Estimated by a model fitted to DFT

Crystal & Space group & System & Theory & Remark & Result \\
\hline
diamond cubic Si & - & interstitial Fe next to interstitial Mn & ML-predicted HSE06 & shallow levels aren't counted & position of the +2/+1 level above the VBM 0.34 eV \\
monoclinic ZrO2 & - & complex of a N atom occupying an O site and P in place of one Zr atom & surrogate HSE06 & shallow levels aren't counted & +3/0 level, VBM-referenced 1.9 eV \\
HfO2 & Pca21 & nearest-neighbor pair of a Fe interstitial and a Cd atom occupying a Hf site & ML-HSE06 & shallow levels aren't counted & position of the 0/-1 level above the VBM 3.18 eV \\
romarchite (SnO) & - & Si at a site normally held by Sn paired with the S-on-O substitution at nearest-neighbour distance & ML-estimated HSE06 & shallow levels aren't counted & +1/0 level, VBM-referenced 0.1 eV \\